Machine-learning estimates, not calculations

## Fm-3m YH2(111) on P63/m Ba4Ta2O9(0001)
ML-predicted r2SCAN+rVV10 results
remark: this method failed a lab check: work of separation
work of separation: 0.28 J m-2

## Sm2O2Te (101) [I4/mmm] with a HfRu (111) [Pm-3m] overlayer
ML-predicted r2SCAN+rVV10 results
remark: this method failed a lab check: work of separation
work of separation: 2.03 J m-2